formula & symmetry & case & functional & remark & result \\
\hline
CrPSe3O & P2_1/c, #14 & - & ML-HSE06 & - & optical dielectric constant 6.33 \\
amorphous SiO2/HfO2 with an oxide layer of 75% Te and 25% P & - & - & ML-r2SCAN & a learned potential made the glass; this method failed a lab check; the HfO2 is largely crystalline & threshold voltage shift -0.915 V \\
Fr2Rh3S4 & Fmmm & - & ML-r2SCAN+rVV10 & - & conduction-band effective mass 3.4 m0 \\
Mn & I4/mmm & dilute Nb solute & ML-r2SCAN & - & enthalpy of solution from the pure element -0.04 eV \\
Ge/Si0.8125Ge0.1875 on Ge(110) & - & - & ML-HSE06+SOC & this method failed a lab check & valence band step from Si0.8125Ge0.1875 to Ge 0.47 eV \\
Sr3Tm6Mg3Si5O21 & P1, #1 & - & ML-r2SCAN+U & - & incompressibility 129 GPa \\
Ba2CuNi4BiO12 & P21/m & - & ML-r2SCAN+U & - & predicted bandgap 0.54 eV \\
CrMoO6 & P2_1, #4 & (10-2) face & ML-r2SCAN+U & - & ionization potential 8.72 eV \\